Surrogate-model predictions

formula; theory; work of separation [J/m²]
VFeSb(110)/CuBr(110) junction; ML-estimated r2SCAN+rVV10; 1.44